Rough figures, taken from calculations and perturbed at random

formula  case  theory  binding energy of the +1 complex [eV]
monoclinic HfO2  nearest-neighbour configuration of a single Cu interstitial and N substituting for O  approximate HSE06  0.54